Values estimated by a neural network:

Crystal	Symmetry	Case	Theory	Remark	Result
Ga6 Zn1 Zr1	Cmmm, #65	-	ML-r²SCAN	-	maximum ρλ over the transport axes 15.0 ×10⁻¹⁶ Ω m²
amorphous niobium tantalum titanium oxide (Nb0.67Ta0.18Ti0.15O2.425)	-	-	ML-r2SCAN with HSE06's shift	a learned potential made the glass; this method failed a lab check	index of refraction (n) for 633 nm light 2.174
Pr1 Rb1 Te3 Zn1	P63mc, #186	-	ML-HSE06	4f levels left out	predicted minimum direct band gap 1.88 eV
Mg2SnO4	I4/mmm	-	ML-r2SCAN+rVV10	-	cell volume per atom 11.6 Å3/atom
Co1 Cr1 Nb1	P-3m1, #164	-	ML-r²SCAN	-	hydrostatic bulk modulus 192 GPa
Cu1 O2 Zn1	Cmme, #67	at 300 kelvin	ML-r²SCAN	-	percent of lattice heat conduction due to interband phonon tunneling 2.6
Al3 Ir1 Si2 Y3	P-62m, #189	-	ML-r²SCAN	-	C33 213 GPa
Cs3 F7 Mg2	I4/mmm, #139	-	ML-r2SCAN+rVV10 shifted to the HSE06 gap	-	zero-frequency electronic refractive index 1.515
Ge8Mn7FeO16	P-1	-	ML-r2SCAN+U	-	energy gain of the FM state over the most stable alternative spin configuration -38 meV per magnetic atom
Ra8SrCa3Mo4O24	P21	-	ML-r2SCANh, of the electrons alone, at long wavelengths	-	index of refraction 2.03
Ag2 Hf1 La2 Se6	P-31m, #162	-	ML-r²SCAN	-	F_vib(200 K) -16.3 meV/atom
Ge2 Pd1 Rh1	Cmcm, #63	-	ML-r²SCAN	-	cohesive energy (E_coh) 4.79 eV/atom
Ni1 O7 S2	P21, #4	-	ML-r²SCAN	-	hole DOS mass mdh 12.1 m_0
Al1 Au9 Ba1 Hf2 Mn2	P-31m, #162	-	ML-r²SCAN	-	elastic anisotropy index Aᵁ 1.55
Bi1 Ga3 Pd4 Tl2	P-4m2, #115	-	ML-r²SCAN	-	small-sphere absorption in water over the 700–1350 nm range 3.38 μm²/μm³
Ag1 Co2	P2/m, #10	-	ML-r²SCAN	-	light transmittance τv of a 10 nm layer 24.9 %